- SnPt2La in P6_3/mmc: ML-r²SCAN ħω_p 4.94 eV
- K2NaTaTeO6 in P21: ML-r2SCAN+U and PBEsol+U ε(0) 12.0
- CdSe0.3125Te0.6875/InP0.625Sb0.375, strained to CdTe (001): ML-HSE06 + SOC (remark: this method failed a lab check) conduction band lineup (second layer measured from the first layer) -0.45 eV
- Pt3Pb/Si (110) interface: ML-r2SCAN with HSE06 band edges (remark: this method failed a lab check) n-SBH 0.65 eV
- Er/AlGaSb2 (110) interface: ML-r²SCAN interfacial energy γ -2.05 J/m²
- cubic TaN (100) on AgAlTe2 (101): ML-r2SCAN+rVV10 (remark: this method failed a lab check) work of separation (WoS) 1.02 J/m²
- RhTa on an Al2O3 substrate, interfacial oxygen 7 nm⁻²: ML-r²SCAN (remark: a learned potential made the glass) unrelaxed work of separation 2.42 J/m²
- Cu6CrW in P-6m2: ML-r²SCAN ħω_p 3.16 eV
- AuGd in Cmcm, (010)-oriented surface: ML-r²SCAN work function Φ 3.11 eV
- BaH2 (100) deposited on Li3P (0001): ML-r2SCAN+rVV10 with HSE06 band edges valence band lineup (film measured from the substrate) -1.53 eV
- Ca3Se2S in P-3m1: ML-r2SCAN+rVV10 me* 0.41 m0
- Fm-3m Cu(111) on C2/c Ba2ZnO3(001): ML-r2SCAN+rVV10 with HSE06 band edges (remark: this method failed a lab check) n-SBH 1.75 eV